Estimates, from a fitted model

As for SnCaGeSe4, its ML-estimated melting temperature is 1000 kelvin.
As for Li2HfBr6, its ML-estimated formation enthalpy is -1.71 eV/atom.
As for Rb0.99Cs0.01BiS2, its ML-estimated fundamental band gap is 1.19 eV.
As for ScWN3, its ML-estimated direct bandgap is 2.1 electronvolts.